Machine-learning estimates for known or invented materials (not first-principles results):

NiSi on 4H-SiC(000-1); ML-r2SCAN with HSE06 band edges (remark: this method failed a lab check); n-type barrier height 1.7 eV
TiIr/O-terminated diamond(111) Schottky contact; ML-r2SCAN with HSE06 band edges (remark: this method failed a lab check); n-type barrier height 3.6 eV
ScZn/α-Ga2O3(11-20) Schottky contact; ML-r2SCAN with HSE06 band edges (remark: this method failed a lab check); n-type barrier height 0.3 eV
VSi2/AlN(000-1) Schottky contact; ML-r2SCAN with HSE06 band edges (remark: this method failed a lab check); n-type barrier height 1.9 eV
V2Ga5 on Si(111); ML-r2SCAN with HSE06 band edges (remark: this method failed a lab check); n-type barrier height 0.6 eV
Ta2C/Cd2SeTe(001) Schottky contact; ML-r2SCAN with HSE06 band edges (remark: this method failed a lab check); n-type barrier height -0.1 eV
MoSi2/AlN(0001) Schottky contact; ML-r2SCAN with HSE06 band edges (remark: this method failed a lab check); n-type barrier height 2.8 eV
MgRh on c-BN(110); ML-r2SCAN with HSE06 band edges (remark: this method failed a lab check); n-type barrier height 2.7 eV
RhSn2/SiGe(001) Schottky contact; ML-r2SCAN with HSE06 band edges (remark: this method failed a lab check); n-type barrier height 0.8 eV
Hf2Si/α-Ga2O3(11-20) Schottky contact; ML-r2SCAN with HSE06 band edges (remark: this method failed a lab check); n-type barrier height 0.2 eV
CuGa2 on F-terminated diamond(110); ML-r2SCAN with HSE06 band edges (remark: this method failed a lab check); n-type barrier height 0.8 eV
MoN/β-Ga2O3(001) Schottky contact; ML-r2SCAN with HSE06 band edges (remark: this method failed a lab check); n-type barrier height 0.4 eV